| compound | symmetry | system | functional | remark | result |
|---|---|---|---|---|---|
| NaAlSiO₄ | Pca2₁ | (100) facet | ML-DFT (r2SCAN) | - | ionization potential 5.95 eV |
| Li5NbO4 | P2/c | - | ML-DFT (r2SCAN) | - | estimated band gap 0.71 eV |
| Hf2LaN3 | Cmc21 | - | ML-DFT (r2SCAN) | without LO-TO splitting | highest zone-center phonon 634 cm-1 |
| amorphous Ga₀.₅Er₀.₅O₀.₉₁N₀.₃₉/GaN gate stack | - | - | ML-r2SCAN with hybrid band edges | a learned potential made the glass; this method failed a lab check; 4f levels left out | electron barrier 0.66 eV |